Estimates, from a fitted model

# ML-estimated energy gap [eV]; ML-estimated bulk modulus [gigapascals]; ML-estimated Debye temperature [K]; ML-estimated volume per atom [Å³]
Li2Ga2SiSe6: 3.11 35.0 245 23
SrMg2As2: 1.69 48.6 346 25
SrBeSiS4: 4.27 47.7 348 21
Ba3TeSe9Bi2: 1.05 33.3 176 30
KPSO6: 7.57 33.3 366 13.5
ordered Ba1.5Sr0.5GaClO7: 5.48 61 321 15.0
EuO0.6S0.4: 1.33 81 300 21
ZnSe0.77S0.23: 2.77 68 284 22